Q: What does ML-r2SCAN give for TlTaS3 (Cmc21)?
A: The electronic permittivity by r2SCAN is 9.9.

Q: What does ML-r²SCAN+rVV10 with HSE06 band edges give for matlockite-structured LaOBr (001) covered by Tl (0001)?
A: The electron barrier is 1.00 eV.

Q: What does ML-r²SCAN+rVV10 give for Cs2SnC14Bi6 (P-6, hexagonal)?
A: The formation energy is -0.07 eV/atom.

Task: estimate the ML-r²SCAN+rVV10 result for As2MgSnS5 (Cmc2_1, orthorhombic).
Answer: formation energy -0.51 eV/atom

Q: What does ML-r2SCAN give for a dilute Mg solute in Au (Fm-3m)?
A: The heat of solution from its element is -1.63 eV.

Q: What does ML-r2SCAN give for CdFe2Te4 (P2_1, monoclinic)?
A: The predicted band gap is 0.61 eV.

Q: What does ML-r²SCAN+rVV10 give for AgGaBr4 (Pnma, orthorhombic) (remark: without LO-TO splitting)?
A: The highest zone-center phonon is 283 cm-1.

Q: What does ML-r²SCAN+rVV10 with HSE06 band edges give for monolayer GeS on NiAl(110) (remark: this method failed a lab check)?
A: The electron barrier is 1.15 eV.

Q: What does ML-HSE06 give for the (10-1) surface of Li3MoO4 (P-1, triclinic) (from the bulk band edges)?
A: The ionization potential is 4.59 eV.

Q: What does ML-r²SCAN+rVV10 with HSE06 band edges give for monolayer Bi2Te3 on Sn(100) (remark: this method failed a lab check)?
A: The electron barrier is -0.65 eV.

Q: What does ML-r2SCAN give for La2MgSi6Ag3Os2 (P-3m1, trigonal)?
A: The predicted band gap is 0.00 eV.

Task: estimate the ML-r2SCAN result for ZnP8Te (P2_1/m, monoclinic).
Answer: shear modulus 22.7 GPa